Estimated by a model fitted to DFT

R-3m As(0001) on Cmcm ZrSi2(001) | estimated r2SCAN+rVV10 | W_sep 0.79 J/m²
P63mc GaN(10-10) on F-43m AlAs(110) | estimated r2SCAN+rVV10 | W_sep 1.41 J/m²
Fm-3m Ag(110) on Cmcm NiB(111) | estimated r2SCAN+rVV10 | W_sep 2.16 J/m²
R3m InSe(0001) on P63/mmc LaSeF(0001) | estimated r2SCAN+rVV10 | W_sep 0.33 J/m²
YSe (100) (Fm-3m)/Ni₂B (101) (I4/mcm) junction | estimated r2SCAN+rVV10 | W_sep 2.59 J/m²
I4/mmm Y2BiO2(001) on Fd-3m Ge(100) | estimated r2SCAN+rVV10 (remark: this method failed a lab check: work of separation) | W_sep 2.67 J/m²
P63/mmc TiSe(10-10) on Fm-3m Rb2O(100) | estimated r2SCAN+rVV10 (remark: this method failed a lab check: work of separation) | W_sep 0.31 J/m²
ScB₂ (0001) (P6/mmm)/CoSn₂ (101) (I4/mcm) junction | estimated r2SCAN+rVV10 | W_sep 2.71 J/m²
Ta₂Se₃ (10-1) (P2₁/m)/Al (100) (Fm-3m) junction | estimated r2SCAN+rVV10 | W_sep 0.66 J/m²
Cmcm FeAl6(001) on Im-3m Nb(100) | estimated r2SCAN+rVV10 | W_sep 4 J/m²
Nb₂Se (001) (C2/m)/NiGe (011) (Pnma) junction | estimated r2SCAN+rVV10 | W_sep 1.32 J/m²
HfO₂ (001) (P4₂/nmc)/ZnAl₂S₄ (100) (Fd-3m) junction | estimated r2SCAN+rVV10 | W_sep 0.84 J/m²